# Predictions of a model fitted to DFT for known or invented materials (not calculations)

[ML-r2SCAN+rVV10] P6/mmm TaB2(10-12) on Fm-3m Pd(100) (remark: this method failed a lab check): work of separation (WoS) = 4.77 J m-2
[ML-r2SCAN+rVV10] Pm-3m YZn(110) on Fd-3m Ge(111) (remark: this method failed a lab check): work of separation (WoS) = 2.42 J m-2
[ML-r2SCAN+rVV10] rhombohedral YOF(0001) on top of orthorhombic LaLuO3(001) (remark: this method failed a lab check): work of separation (WoS) = 1.35 J m-2
[ML-r2SCAN+rVV10] cubic BaMoO3(100) on top of tetragonal Ni3P(100), fit 2 (remark: this method failed a lab check): work of separation (WoS) = 2.18 J m-2